Neural-network predictions

Compound  Symmetry  Theory  Result
OsThSb  P4/nmm  ML-r2SCAN  free-carrier plasma frequency 2.78 eV
Ru8Mo2Al3Zr3  Fm-3m  ML-r2SCAN  free-carrier plasma frequency 2.63 eV
Pt2Mg2Y  I4/mmm  ML-r2SCAN  ħω_p (r²SCAN) 5.29 eV
AuPd4SnZnSr  P3m1  ML-r2SCAN  free-carrier plasma frequency 5.30 eV